Within ML-r²SCAN+rVV10, a neutral Cu monovacancy in NaCuPS4 (No. 140) (Cu-rich conditions) is found to have a defect formation enthalpy ΔH_f of 1.53 eV.
A neutral Se monovacancy in BaMoSe4 (No. 160) (Se-rich conditions) was studied in ML-r²SCANh, where its defect formation enthalpy ΔH_f equals 1.51 eV.
A neutral O monovacancy in antimony(III) sulfate (Sb2(SO4)3) (No. 167) (O-rich conditions) was studied in ML-r²SCAN, where its defect formation enthalpy ΔH_f equals 2.23 eV.
Within ML-r²SCAN, a neutral S vacancy in RbYS4 (P4/nbm) (S-rich) is found to have a defect formation enthalpy ΔH_f of 1.08 eV.
Within ML-r²SCAN+rVV10, a neutral Pb monovacancy in Te5Pb15Se16 (No. 136) (Pb-rich conditions) is found to have a defect formation enthalpy ΔH_f of 1.68 eV.
Within ML-r²SCAN, a neutral Ge monovacancy in Ti4GaGe (No. 51) (Ge-rich conditions) is found to have a defect formation enthalpy ΔH_f of 3.68 eV.
A neutral Fe vacancy in Fe2HgInTeSe3 (Cm) (Fe-rich) was studied in ML-r²SCAN, where its defect formation enthalpy ΔH_f equals 0.68 eV.
A neutral N monovacancy in W2FeN2 (No. 127) (N-rich conditions) was studied in ML-r²SCAN, where its defect formation enthalpy ΔH_f equals 1.02 eV.
A neutral N monovacancy in Mo3FeNi2N (No. 227) (N-rich conditions) was studied in ML-r²SCAN, where its defect formation enthalpy ΔH_f equals 2.31 eV.
A neutral La vacancy in La2Pd2Bi (Fdd2) (La-rich) was studied in ML-r²SCAN, where its defect formation enthalpy ΔH_f equals 2.76 eV.
A neutral Ga monovacancy in Fe2Pt9Ga (No. 123) (Ga-rich conditions) was studied in ML-r²SCAN, where its defect formation enthalpy ΔH_f equals 2.18 eV.
A neutral P vacancy in Y4TiIn3P5N (P1) (P-rich) was studied in ML-r²SCAN, where its defect formation enthalpy ΔH_f equals 2.21 eV.
A neutral Tl monovacancy in GaHf4Tl3 (No. 194) (Tl-rich conditions) was studied in ML-r²SCAN, where its defect formation enthalpy ΔH_f equals 1.52 eV.
A neutral O monovacancy in Mg3Sn2O7 (No. 36) (O-rich conditions) was studied in ML-r²SCAN0, where its defect formation enthalpy ΔH_f equals 4.68 eV.
Within ML-r²SCAN, a neutral Al monovacancy in gamma′-AlPt3 (Al-rich conditions) is found to have a defect formation enthalpy ΔH_f of 3.49 eV.
Within ML-r²SCAN, a neutral P monovacancy in TcP2O7 (No. 4) (P-rich conditions) is found to have a defect formation enthalpy ΔH_f of 10.12 eV.
Within ML-HSE06, a neutral O monovacancy in Ge(OH)Br (No. 2) (O-rich conditions) is found to have a defect formation enthalpy ΔH_f of 3.36 eV.
Within ML-r²SCAN, a neutral Tm vacancy in Nd2Tm3Ti3Cl3O12 (P2/c) (Tm-rich) is found to have a defect formation enthalpy ΔH_f of 13.62 eV.
Within ML-r²SCAN, a neutral Cu monovacancy in Cu2BeSnTe4 (No. 82) (Cu-rich conditions) is found to have a defect formation enthalpy ΔH_f of 0.24 eV.
A neutral Be monovacancy in Be2SeS (No. 122) (Be-rich conditions) was studied in ML-r²SCAN, where its defect formation enthalpy ΔH_f equals 4.52 eV.
A neutral O monovacancy in Ba2TbNbO6 (No. 87) (O-rich conditions) was studied in ML-r²SCAN, where its defect formation enthalpy ΔH_f equals 6.71 eV.
A neutral N vacancy in Sc3SnN (Pm-3m) (N-rich) was studied in ML-r²SCAN, where its defect formation enthalpy ΔH_f equals 4.50 eV.
Within ML-r²SCAN, a neutral Ba monovacancy in BaAg2Te3N2O14 (No. 205) (Ba-rich conditions) is found to have a defect formation enthalpy ΔH_f of 9.54 eV.
A neutral Ni monovacancy in WNi (No. 62) (Ni-rich conditions) was studied in ML-r²SCAN, where its defect formation enthalpy ΔH_f equals 2.34 eV.